Task: estimate the ML-DFT-r2SCAN result for NbVMnRu (P4mm).
Answer: wavelength (dip in reflectance) 490 nm

Task: estimate the ML-r²SCAN+rVV10 result for La4Se3 (R-3m).
Answer: wavelength (dip in reflectance) 470 nm

Q: What does ML-DFT-r2SCAN give for Ba2GaSn6 (P-3m1)?
A: The wavelength (dip in reflectance) is 534 nm.

Q: What does ML-DFT-r2SCAN give for Ba2NiGeAl6 (R-3m)?
A: The wavelength (dip in reflectance) is 582 nm.